Estimated by a model fitted to DFT

Ge, substitutional Sn on the Ge sublattice diffusing with a Ge vacancy [+1], diamond-cubic
functional: ML-estimated r2SCAN
migration barrier: 1.13 eV

orthorhombic Si2N2O, +2 state of Co_i
functional: estimated HSE06
rate-limiting migration barrier: 0.41 eV

HfO2 (space group P21/c), vacancy-mediated Fe diffusion, monoclinic, on Hf's site, paired with a vacancy of Hf, charge -3
functional: ML-estimated HSE06
diffusion barrier: 3.08 eV

CaF2 (space group Fm-3m), Cr migration by the interstitial mechanism, fluorite-type, charge +2
functional: ML-estimated HSE06
migration barrier: 1.79 eV

SiC (space group P63mc), Sn migration by the vacancy mechanism, 4H, on C's site, paired with a vacancy of C, charge 0
functional: estimated HSE06
energy barrier for diffusion (excluding formation): 6.3 eV

wurtzite GaN, As interstitial in charge state +5
functional: ML-predicted r2SCAN
rate-limiting migration barrier: 2.03 eV

zircon, ZrSiO4, +2 state of S in interstitial configuration
functional: ML-estimated r2SCAN
energy barrier for diffusion (excluding formation): 1.38 eV

zinc-blende ZnTe, S on the Te site paired with a Te vacancy in charge state -2
functional: surrogate r2SCAN
hopping barrier for long-range diffusion: 2.13 eV